Estimated by a model fitted to DFT

With ML-HSE06, we obtain for Br on O's site next to Sr on Hf's site in monoclinic HfO2 in P21/c a binding energy (positive if they attract) (Br_O(+3) + Sr_Hf(+1) → Br_O–Sr_Hf(+4)) of 0.84 eV.